Q: What does ML-r²SCAN give for AlNi$_4$La$_2$Si$_3$ (P-4m2)?
A: The sunlight absorbed by an opaque piece is 43.3 %.

Q: What does ML-r²SCAN give for Co2N (P4/nmm)?
A: The longitudinal sound speed is 6.68 km/s.

Q: What does ML-DD-r2SCANH with spin-orbit coupling give for Cu2MnGeS4 (I-42m)?
A: The excess of the least direct gap over the band gap by DD-r2SCANH is 0.007 eV.

Task: estimate the ML-r2SCAN+rVV10 result for N$_2$TeSr$_2$ (C2/m).
Answer: elastic constant (C44) 22.4 GPa

Task: estimate the ML-r²SCAN result for Sc$_5$ZrAsS$_8$ (P1).
Answer: birefringence 0.125

Task: estimate the ML-r²SCAN result for Au$_3$Pt$_{13}$Zr$_4$ (C2/m).
Answer: rms Fermi velocity 3.96 ×10⁵ m/s

Task: estimate the ML-r2SCAN+rVV10 result for Ca$_2$SrP$_2$ (P-3m1) (at T = 300 K).
Answer: lattice thermal conductivity 4.4 W/(m K)

Task: estimate the ML-r²SCAN result for Cu$_{30}$Mg$_2$La$_8$Ca$_7$ (R3).
Answer: interband ε2 (1.5 eV) 21.6